- Li5RuO4 (#12): ML-HSE06 electronic permittivity 3.82
- MgNb2V2ZnF24 (#2): ML-r2SCAN+U+rVV10 and HSE06 electronic permittivity 2.37